Estimates, from a fitted model

ML-estimated band gap [eV]
Au0.6FeO2.4Pr (Pnma) 1.42
HfB12O20 6.47
BaMn(ClO3)4 3.80
Bi0.38Sb1.62Se2.73Te0.27 0.59
HgH4C2IN5 3.01
Dy4Ir(SO)4 1.64
LaTbO3 5.25
Cs3La0.99Zr0.01P2O8 6.93